ML-r2SCAN predicts that the interface between trivanadium silicide and Ga₂AsSb(001) has an interfacial energy σ of 0.98 J/m2.
ML-r2SCAN predicts that NaBiTe2 [I41/amd] has an effective mass of holes of 0.220 m_e.
ML-r2SCAN predicts that CoAgP₂W₈ [P3̄m1, #164] has a bulk modulus K of 260 GPa.
ML-r2SCAN gives the interface between niobium-tin and gallium phosphide (110) an interfacial energy σ of 0.41 J/m2.
ML-r2SCAN+rVV10 gives In₄₈Te₅₂ glass (remark: a learned potential made the glass) an E_form of -0.30 eV atom⁻¹.
ML-r2SCAN gives CaPt₂O₄ (calcium platinum oxide) [P4₂/mmc, #131] a ρ(300 K) of 26.5 uOhm cm.
ML-HSE06 on a learned potential's paths predicts that O migration by the interstitial mechanism in WO2 [R3m] (path: the easiest) has a migration energy ΔE_m of 0.60 eV.
ML-HSE06 gives Sr2Ca2MgCuSe2O12 [P1] a high-frequency dielectric constant of 3.69.